Values estimated by a neural network for materials that may not exist (not calculations).

When a-Si–Bi–O (26.7 at.% Si, 8 at.% Bi and 65.3 at.% O) is calculated with ML-r2SCAN with HSE06's shift (remark: a learned potential made the glass; this method failed a lab check), the predicted Tauc gap energy E$_{T}$ is 4.77 eV.

We ran ML-r2SCAN with HSE06's shift on amorphous Hf49Si43Ti8 oxide (remark: a learned potential made the glass; this method failed a lab check) and found that its predicted Tauc gap energy E$_{T}$ is 4.59 eV.